According to ML-r2SCAN+rVV10, magnesium tin arsenide (MgSnAs₂) (I-42d, tetragonal) has a longitudinal speed of sound of 4.4 km/s. At the ML-r2SCAN level, RbCrAs₂O₇ (P-1, triclinic) shows a longitudinal speed of sound of 5.0 km/s.